A fitted model's guesses

Crystal, Space group, Method, Bulk modulus B [GPa]
Ag₅MgGe, "P4/mmm, No. 123", ML-DFT (PBEsol), 92